All values below are estimates from a machine-learned model of what the named method would give, not calculations or measurements. Some random noise has been added.

The estimated HSE06 result for the interstitial trapping energy (energy before capture minus energy after, neutral charge states throughout) of the defect in Si (Fd-3m) made by adding an extra Al atom between lattice sites to the BeV complex is 5.1 eV.
For a defect pair in SiGe, ordered as zinc blende (the real alloy is random) with Ru at an interstitial site next to one Co atom in an interstitial position, we find the estimated HSE06 binding energy (energy released when two neutral defects form a neutral pair) to be about 0.6 eV.
Our estimated HSE06 estimate of the pair stabilization energy (energy saved by combining two neutral defects into a neutral complex) for the Al-on-Si substitution in the first coordination shell of substitutional Pt on the Ge site in SiGe, ordered as zinc blende (the real alloy is random) is 0.3 eV.
The predicted neutral binding energy (referenced to the two isolated neutral defects, positive if pairing is favoured) for the first-neighbour pair formed by interstitial Hf and the Pt_i defect in Ge (Fd-3m), using estimated HSE06, is about 1.26 eV.
The short answer is that the estimated HSE06 defect binding energy (pair and separate parts all uncharged, positive means bound) for one Ag atom in place of a host Ge atom in the first coordination shell of Bi occupying one Si site in SiGe (F-43m) is 1.6 eV.
The pair binding energy that estimated HSE06 assigns to W substituting for Si and an extra vanadium atom between lattice sites in adjacent positions in the SiGe lattice (remark: all defects neutral) is 2.0 eV.
Estimated HSE06 | an extra H atom between lattice sites added to a dopant-vacancy complex of composition Sn4V in Si (Fd-3m) (remark: all defects neutral) | binding energy of the added interstitial | about 1.50 eV
The binding energy (energy released when two neutral defects form a neutral pair) for the Co interstitial adjacent to the S_i defect in SiGe, ordered as zinc blende (the real alloy is random), according to estimated HSE06, is 1.3 eV.
The estimated HSE06 trap binding energy (last interstitial only, all species neutral, positive if trapped) for a cluster of four N substituted next to a vacancy in silicon after capturing an interstitial C atom is 1.87 eV.
